- melt-quenched amorphous Zr-Al-Bi-Si-O-N (cation ratio Zr:Al:Bi:Si = 34:33:26:7, N/(N+O) = 0.28): ML-r²SCAN+rVV10 (remark: a learned potential made the glass) formation energy per atom -2.43 eV atom⁻¹
- AlSb (110) with a TcP3 (100) overlayer: ML-r²SCAN+rVV10 (remark: this method failed a lab check) ideal work of separation (W_sep) 1.26 J/m^2